# Machine-learning estimates for known or invented materials (not simulated directly)

Ho2PdGe2 in C2/m, (11-3) surface; ML-r2SCAN; work function: 3.80 eV
amorphous Si91Al9 oxynitride with 40% N; ML-r2SCAN+rVV10 (remark: a learned potential made the glass); E<sub>form</sub>: -2.11 eV atom⁻¹
AlYO<sub>3</sub>/Ga<sub>2</sub>AsP heterojunction; ML-r2SCAN with hybrid band edges (remark: a learned potential made the glass; this method failed a lab check); electron barrier height: 1.72 eV
monoclinic Lu<sub>3</sub>LaTe<sub>6</sub> (001) surface in C2/m; ML-r2SCAN; surface energy per unit area: 0.43 J m-2
orthorhombic AlYS<sub>3</sub> (010) surface in Cmc2<sub>1</sub>; ML-r2SCAN+rVV10; ionization potential: 7.15 eV
Ba3Sr3Sb2N2 in P63/mmc, La on Sr's site; ML-r2SCAN+rVV10 with HSE06 band edges (remark: further charges may be stable); (+/0) thermodynamic transition level above the valence band edge: 1.34 eV
monoclinic AlZr<sub>2</sub>N in C2/c, neutral vacancy on the aluminum sublattice (V<sub>Al</sub>), under aluminum-rich conditions; ML-r2SCAN; defect formation enthalpy ΔH<sub>f</sub>: 2.80 eV
Ge9Si in I-4; ML-TASK; predicted electronic band gap: 0.93 eV
orthorhombic HoMgO3 (001) surface in Pnma; ML-r2SCAN; surface energy per unit area: 1.28 J m-2
Al0.5625Ga0.4375N/In0.1875Al0.5Ga0.3125N on Al0.75Ga0.25N(0001); ML-HSE06 + spin-orbit coupling (remark: this method failed a lab check); conduction band step from Al<sub>0.5625</sub>Ga<sub>0.4375</sub>N to In<sub>0.1875</sub>Al<sub>0.5</sub>Ga<sub>0.3125</sub>N: -0.75 eV
trigonal Ge<sub>2</sub>MoO<sub>6</sub> (10-12) surface in P-31m; ML-r2SCAN; surface energy per unit area: 1.24 J m-2
hexagonal NbN (10-11) surface in P-6m2; ML-PBEsol; surface energy per unit area: 3.04 J m-2
ZrO<sub>2</sub> with a crystalline AlMo metal gate, interfacial oxygen 2 nm⁻²; ML-r2SCAN (remark: a learned potential made the glass; this method failed a lab check); effective work function (EWF): 3.84 eV
cubic Ru<sub>3</sub>Ti (111) surface in Pm-3m; an ML model of the study of adsorption in HSE06 (starting from r2SCAN's structures); E<sub>ads</sub> of H<sub>2</sub>O (HSE06): -0.73 eV
monolayer MoTe2 on PtTe2; ML-r2SCAN+rVV10 with HSE06 band edges (remark: this method failed a lab check); electron injection barrier: 0.62 eV
tetragonal PdRhY<sub>2</sub> (001) surface in P4/mmm; ML-r2SCAN; work function: 3.91 eV
rhombohedral RuTi<sub>15</sub>S<sub>32</sub> in R-3m; ML-r2SCAN; shear modulus G: 30.8 GPa
rhombohedral Au<sub>2</sub>Pt<sub>14</sub>Ag<sub>13</sub>Dy<sub>14</sub>Ca<sub>7</sub> in R-3m; ML-r2SCAN; ρ(300 K): 33.3 μΩ-cm
NaNiSbTe3 in P212121, Ni on Sb's site; ML-r2SCAN with HSE06 band edges (remark: further charges may be stable); (0/-) thermodynamic transition level above the valence band edge: 0.48 eV
Sc3AlSiPd in P-421m; ML-r2SCAN; formation energy per atom: -0.71 eV atom⁻¹
RaBeO2 in Cm, O vacancy, in the growth that favours it most; ML-r2SCAN with HSE06 band edges (remark: further charges may be stable); E<sub>form</sub> (E<sub>F</sub> at midgap): -0.37 eV
Nb, dilute Sr dopant; ML-r2SCAN; E<sub>sol</sub> relative to the pure solute element: 3.37 eV
Ge5Se4S in Cmc21; ML-r2SCAN+rVV10; shear modulus G: 18.5 GPa
tetragonal HfCs<sub>2</sub>Br<sub>4</sub>F<sub>2</sub> in I4/mmm; ML-r2SCAN+rVV10; bulk modulus: 16.4 GPa
rhombohedral TlCdC<sub>3</sub>O<sub>6</sub> in R3; ML-r2SCAN; effective mass of a hole (m*<sub>h</sub>): 3.6 m₀
cubic HfCa<sub>6</sub>O<sub>8</sub> in Fm-3m, gadolinium replacing hafnium (Gd<sub>Hf</sub>); ML-r2SCAN with HSE06 band edges (remark: further charges may be stable; 4f levels left out); (0/-) thermodynamic transition level above the valence band edge: 1.48 eV
hexagonal RuThSbH<sub>2</sub> (10-12) surface in P6<sub>3</sub>/mmc; ML-RPBE; E<sub>ad</sub> of N using RPBE: -0.70 eV
Pr3Sm2Cr5Ge5O25 in Pbam; ML-r2SCAN+U; effective mass of a hole (m*<sub>h</sub>): 9.7 m₀
triclinic AgRaF<sub>6</sub> in P-1; ML-r2SCAN (remark: without LO-TO splitting); ω<sub>max</sub>(Γ): 563 cm⁻¹
BaSi<sub>2</sub>O<sub>5</sub>(100) covered by SrS(100); ML-r2SCAN+rVV10 (remark: this method failed a lab check); work of interfacial separation: 0.43 J m-2
Fm-3m Al(110) on F-43m GaAs(100), fit 2; ML-r2SCAN+rVV10 (remark: this method failed a lab check); work of interfacial separation: 1.51 J m-2
YNiSb(110)/CaPdF<sub>6</sub>(12-32); ML-r2SCAN+rVV10 with HSE06 band edges; valence band step from CaPdF<sub>6</sub> to YNiSb: 3.56 eV